README: all listed values are machine-learned estimates of what the stated method would give and should not be cited as calculations or measurements. Some random noise has been added.

The ML-predicted HSE06 binding energy of the complex (energy cost of separating the pair) for neutral defects for interstitial sulfur next to fluorine at the oxygen position in wurtzite BeO is 5.02 eV.
Result for the silver interstitial held at the vacancy-centred C2V cluster in diamond-cubic Ge (Fd3̄m, no. 227), ML-predicted HSE06 level, capture energy (drop in energy on adding one neutral interstitial to the neutral cluster): about 4.0 eV.
The ML-predicted r2SCAN+rVV10 result for the relaxed work of separation (cost per unit area of detaching the film, with the impurity on the more favourable face) of a film of Pb(001) on YF3(001) with hydrogen at 4.6 atoms per nm² at the interface (remark: this method failed a lab check: a work of adhesion's change between two substrates) is 0.2 J/m^2.
ML-predicted r2SCAN | boron at a site normally held by Si at the interface between Zr5Ge3 (Mn5Si3 type) and Si(111) (remark: an idealized interface) | interface segregation energy (referenced to the dopant inside the semiconductor, negative if the best interface site attracts it) | -1.1 eV
In ML-predicted r2SCAN+rVV10, the work of separation (relaxed separated slabs minus the joined interface, per unit area, with the impurity on its preferred side) associated with RuAl(110) bonded to YOF(0001) with an amount of chromium equivalent to 0.81 ML in between (remark: this method failed a lab check: a work of adhesion's change between two substrates) is 0.9 J/m^2.
Using ML-predicted HSE06, we find that the binding energy (positive if they attract) (between neutral defects) for F at an interstitial site adjacent to F at the As position (F_{i}–F_{As}) in cubic AsGa is about 3.0 eV.
